Formula  Functional  Remark  Interfacial cleavage energy [J/m²]
Bi(0001) on SrHfO3(001) (orthorhombic perovskite structure)  ML-r2SCAN+rVV10  this method failed a lab check  0.41
Tl(0001)/Ti-terminated orthorhombic perovskite-structured CaTiO3(010) stack  ML-r2SCAN+rVV10  this method failed a lab check  0.60